Crystal & Symmetry & Method & Long-wavelength birefringence \\
\hline
MgAu$_{2}$F$_{8}$ & I-4 & ML-r2SCAN shifted to the HSE06 gap & 0.17 \\
Sr$_{5}$Ti$_{8}$Sn$_{3}$O$_{24}$ & Pmm2 & ML-r2SCAN shifted to the HSE06 gap & 0.05 \\
Ba$_{2}$ZnPN & P2$_{1}$/m & ML-r2SCAN+rVV10 shifted to the HSE06 gap & 0.4 \\
RbLi2AgBr4 & Cmcm & ML-r2SCAN+rVV10 shifted to the HSE06 gap & 0.021 \\